ML estimates for materials that may not exist (not first-principles results):

ML-r2SCAN run on VCuSn [F-43m, No. 216] finished: formation enthalpy = 0.06 eV/atom